# A fitted model's guesses for real and hypothetical materials (not first-principles results)

With ML-r2SCAN+rVV10, we obtain for Ba3CaBi6S13 [P21/m] a ΔE_f with SOC of -1.1 eV per atom.
Calculations on Ce2Rh2Pd [P4/mbm] with ML-DFT (r2SCAN) yield a ΔE_f with SOC of -0.8 eV per atom.